Q: What does ML-DFT-r2SCAN give for Gd2DyY3Co12B12 (space group Pmm2, No. 25)?
A: The lattice vibrational free energy at 100 K is 61 meV per atom.

Q: What does ML-DFT-r2SCAN give for Sr7CrTe8AtPd7 (space group P3m1, No. 156)?
A: The lattice vibrational free energy at 100 K is 10 meV per atom.

Q: What does ML-DFT-r2SCAN give for RbGaO2 (space group R-3, No. 148)?
A: The lattice vibrational free energy at 100 K is 50 meV per atom.

Q: What does ML-DFT-r2SCAN give for NbLi6IrO6 (space group R-3m, No. 166)?
A: The lattice vibrational free energy at 100 K is 73 meV per atom.

Q: What does ML-r2SCAN+rVV10 give for MgHg2CdS4 (space group Fmm2)?
A: The lattice vibrational free energy at 100 K is 25 meV per atom.

Task: estimate the ML-DFT-r2SCAN result for Mg5CdO6 (space group C2/m).
Answer: lattice vibrational free energy at 100 K 66 meV per atom

Task: estimate the ML-DFT-r2SCAN result for Ti3SnN (space group Pm-3m, No. 221).
Answer: lattice vibrational free energy at 100 K 45 meV per atom

Q: What does ML-DFT-r2SCAN give for thorium orthogermanate (space group I41/amd, No. 141)?
A: The lattice vibrational free energy at 100 K is 65 meV per atom.

Q: What does ML-r2SCAN+rVV10 give for BiAsSe3 (space group P21/m, No. 11)?
A: The lattice vibrational free energy at 100 K is 12 meV per atom.

Task: estimate the ML-r2SCAN+rVV10 result for BaP4Te2 (space group Pnma).
Answer: lattice vibrational free energy at 100 K 32 meV per atom

Q: What does ML-DFT-r2SCAN give for CaCeF6 (space group P312)?
A: The lattice vibrational free energy at 100 K is 42 meV per atom.

Q: What does ML-r2SCAN+U give for Ba3Co2O4Cl2 (space group I4/mmm, No. 139)?
A: The lattice vibrational free energy at 100 K is 35 meV per atom.

Q: What does ML-r2SCAN+U give for Cr2FeCuF10 (space group I-4, No. 82)?
A: The lattice vibrational free energy at 100 K is 53 meV per atom.

Task: estimate the ML-r2SCAN+rVV10 result for C14H16N14Be (space group C2/m).
Answer: lattice vibrational free energy at 100 K 204 meV per atom

Q: What does ML-r2SCAN+rVV10 give for CaY2Te4 (space group Cccm, No. 66)?
A: The lattice vibrational free energy at 100 K is 13 meV per atom.

Q: What does ML-DFT-r2SCAN give for Na5Ti2F13 (space group C2/m, No. 12)?
A: The lattice vibrational free energy at 100 K is 48 meV per atom.

Task: estimate the ML-DFT-r2SCAN result for Ba3Y2Ge3O12 (space group Ia-3d, No. 230).
Answer: lattice vibrational free energy at 100 K 59 meV per atom

Q: What does ML-DFT-r2SCAN give for FrF3 (space group Pmmn)?
A: The lattice vibrational free energy at 100 K is 22 meV per atom.

Task: estimate the ML-r2SCAN+U result for SrCaAu4O8 (space group C2, No. 5).
Answer: lattice vibrational free energy at 100 K 58 meV per atom

Q: What does ML-r2SCAN+rVV10 give for IrBi3 (space group Pnma, No. 62)?
A: The lattice vibrational free energy at 100 K is 4 meV per atom.

Q: What does ML-DFT-r2SCAN give for BaSnSbO6 (space group P312)?
A: The lattice vibrational free energy at 100 K is 56 meV per atom.

Q: What does ML-DFT-r2SCAN give for LiRaPO4 (space group P31c, No. 159)?
A: The lattice vibrational free energy at 100 K is 78 meV per atom.

Task: estimate the ML-DFT-r2SCAN result for CaCd2As2 (space group P-3m1, No. 164).
Answer: lattice vibrational free energy at 100 K 17 meV per atom

Q: What does ML-DFT-r2SCAN give for Sr4Sn3O10 (space group I4/mmm, No. 139)?
A: The lattice vibrational free energy at 100 K is 53 meV per atom.

Task: estimate the ML-r2SCAN+U result for Hg2W2Cl5F5 (space group Amm2).
Answer: lattice vibrational free energy at 100 K 31 meV per atom

Q: What does ML-r2SCAN+U give for CuCrTiO4 (space group P-1)?
A: The lattice vibrational free energy at 100 K is 67 meV per atom.

Q: What does ML-DFT-r2SCAN give for Ba2Zn2O2TeS (space group P3m1, No. 156)?
A: The lattice vibrational free energy at 100 K is 29 meV per atom.

Q: What does ML-r2SCAN+U give for CuNiSb2O7 (space group C2)?
A: The lattice vibrational free energy at 100 K is 67 meV per atom.

Task: estimate the ML-r2SCAN+rVV10 result for NH4B(CO3)(OH)2 (space group Pnma, No. 62).
Answer: lattice vibrational free energy at 100 K 202 meV per atom

Q: What does ML-r2SCAN+rVV10 give for BaLi2SiSe4 (space group Cc)?
A: The lattice vibrational free energy at 100 K is 30 meV per atom.

Task: estimate the ML-DFT-r2SCAN result for CCoOTe (space group P21/m, No. 11).
Answer: lattice vibrational free energy at 100 K 68 meV per atom

Task: estimate the ML-DFT-r2SCAN result for Y5Al3N (space group R-3m, No. 166).
Answer: lattice vibrational free energy at 100 K 30 meV per atom